Task: estimate the ML-r²SCAN result for monoclinic AlGeO$_{2}$N [Cc, No. 9].
Answer: ε$_{∞}$ (r2SCAN) 3.47